Learned estimates of DFT results for real and hypothetical materials.

[ML-r²SCAN] SrPt8P2 (P3m1, no. 156): C_abs/V of a small sphere in water (400–700 nm) = 16.4 μm²/μm³
[ML-r²SCAN] MgNb6Sn6 (P6/mmm, no. 191): C_abs/V of a small sphere in water (400–700 nm) = 13.2 μm²/μm³
[ML-r²SCAN] ScAg4Sb (F-43m, no. 216): C_abs/V of a small sphere in water (400–700 nm) = 13.8 μm²/μm³
[ML-r²SCAN] TiPd7 (I4/mmm): C_abs/V of a small sphere in water (400–700 nm) = 10.8 μm²/μm³
[ML-r²SCAN] ScCa16Al12 (C2/c, no. 15): C_abs/V of a small sphere in water (400–700 nm) = 23.8 μm²/μm³
[ML-r²SCAN] YSc3In4Ir8 (P4/mmm, no. 123): C_abs/V of a small sphere in water (400–700 nm) = 17.5 μm²/μm³
[ML-r²SCAN] ScCrB3PdPt3 (Cmcm, no. 63): C_abs/V of a small sphere in water (400–700 nm) = 13.3 μm²/μm³
[ML-r²SCAN] Mg3Sn2 (I4/mmm, no. 139): C_abs/V of a small sphere in water (400–700 nm) = 8.63 μm²/μm³